Surrogate-model predictions

Crystal	Theory	Ideal work of separation (W_sep) [J/m^2]
rock-salt NdS(100) grown on hexagonal Cr2AlC(0001)	estimated r²SCAN+rVV10	2.37